LaCu₂SnSi (I4mm) | ML-r2SCAN meta-GGA | interband ε2 (1.25 eV) 19.7
B₃₂H₃₄N₄O₆ (P1̄) | ML-r²SCAN+rVV10 shifted to the HSE06 gap | onset of direct absorption at 1 per μm 5.49 eV